Surrogate-model predictions

4H-SiC (P63mc), As on C's site next to N on C's site by ML-HSE06 (remark: shallow levels aren't counted) => E(2+/0) - E_VBM 2.73 eV
wurtzite aluminum nitride, interstitial Mn neighboring a Mn-on-Al substitution by estimated HSE06 (remark: shallow levels aren't counted) => E(3+/2+) - E_VBM 0.74 eV
cubic BAs (F-43m), Nb on B's site next to a vacancy of B by estimated HSE06 => E_b (> 0 is attractive) for Nb_B^0 + V_B^2- -> (Nb_B–V_B)^2- 1.7 eV
cubic yttria (Ia-3), interstitial Cl neighboring a Sr-on-Y substitution by ML-HSE06 => E_b (> 0 is attractive) for E_F at the CBM 0.08 eV
sapphire (aluminum oxide), Ta-on-Al substitution neighboring a La-on-Al substitution by estimated HSE06 => E_b (> 0 is attractive) for neutral defects 0.47 eV
diamond cubic silicon (Fd-3m), substitutional Ag impurity neighboring a substitutional Ag impurity by ML-estimated HSE06 => E_b (> 0 is attractive) for Ag_Si^0 + Ag_Si^+ -> (Ag_Si–Ag_Si)^+ 1.63 eV
monoclinic HfO2 (P21/c), Zr on Hf's site next to interstitial Be by ML-predicted HSE06 => E_b (> 0 is attractive) for Zr_Hf^0 + Be_i^- -> (Zr_Hf–Be_i)^- 0.24 eV
2H-molybdenum disulphide, interstitial vanadium neighboring a S-site vacancy by ML-predicted HSE06 => E_b (> 0 is attractive) for V_S^- + vanadium_i^2+ -> (V_S–vanadium_i)^+ 2.12 eV
monoclinic ZrO2 (P21/c), Zn on Zr's site next to interstitial Na by estimated HSE06 => E_b (> 0 is attractive) for neutral defects 4.93 eV
monoclinic gallium(III) oxide, Na-on-Ga substitution neighboring a Mo-on-Ga substitution by ML-HSE06 => E_b (> 0 is attractive) for neutral defects 4.47 eV
diamond-cubic carbon (Fd-3m), diffusion of interstitial B, triply positive by surrogate HSE06 => migration barrier 1.29 eV
beta-silicon nitride, interstitial Fe neighboring a C-on-Si substitution by ML-HSE06 => E_b (> 0 is attractive) for C_Si^0 + Fe_i^+ -> (C_Si–Fe_i)^+ 1.28 eV
BN (F-43m), F on N's site next to Zn on B's site by surrogate HSE06 => E_b (> 0 is attractive) for E_F at midgap 2.99 eV
bixbyite scandia (Ia-3), diffusion of interstitial Se, doubly positive by estimated r²SCAN => migration barrier 1.67 eV
diamond-cubic germanium (Fd-3m), interstitial Cl neighboring a substitutional C impurity by surrogate HSE06 => E_b (> 0 is attractive) for E_F at midgap 0.5 eV
wurtzite gallium(III) nitride (P6_3mc), Na-on-Ga substitution neighboring a C-on-N substitution by surrogate HSE06 => E_b (> 0 is attractive) for C_N^3+ + Na_Ga^0 -> (C_N–Na_Ga)^3+ 4.75 eV
A-type lanthana, Nb-on-La substitution neighboring a F-on-O substitution by ML-predicted HSE06 (remark: shallow levels aren't counted) => E(−/2−) - E_VBM 4.99 eV
anatase titania (I4_1/amd), diffusion of the As_Ti-V_Ti complex, triply negative by ML-predicted r²SCAN => migration barrier 2.51 eV
GeO2 (P42/mnm), As migration by the interstitial mechanism, rutile, charge -1 by ML-predicted HSE06 => migration barrier 0.94 eV
alpha-stannous oxide, Y-on-Sn substitution neighboring a Mg-on-Sn substitution by surrogate HSE06 => E_b (> 0 is attractive) for Mg_Sn^0 + Y_Sn^+ -> (Mg_Sn–Y_Sn)^+ 0.09 eV
α-quartz silicon dioxide (P3_221), diffusion of the Br_O-V_O complex, triply positive by ML-r²SCAN => migration barrier 3.62 eV
wurtzite beryllia (P6_3mc), diffusion of interstitial Zr, doubly positive by ML-HSE06 => migration barrier 1.95 eV
cubic gallium(III) arsenide, interstitial Cl neighboring an As-site vacancy by ML-predicted HSE06 => E_b (> 0 is attractive) for V_As^+ + Cl_i^- -> (V_As–Cl_i)^0 2.15 eV
zinc blende indium(III) phosphide (F-43m), Ga-on-P substitution neighboring a C-on-In substitution by surrogate HSE06 => E_b (> 0 is attractive) for C_In^+ + Ga_P^2- -> (C_In–Ga_P)^- 1.66 eV
c-indium(III) oxide, Ta-on-In substitution neighboring a Ga-on-In substitution by ML-predicted HSE06 => E_b (> 0 is attractive) for Ga_In^0 + Ta_In^2+ -> (Ga_In–Ta_In)^2+ 0.12 eV
ZnS (F-43m), Ge migration by the interstitial mechanism, zinc-blende, charge +2 by estimated HSE06 => migration barrier 0.97 eV
tungstenite (tungsten disulphide) (P6_3/mmc), Sb-on-W substitution neighboring a C-on-S substitution by ML-predicted HSE06 => E_b (> 0 is attractive) for neutral defects 0.3 eV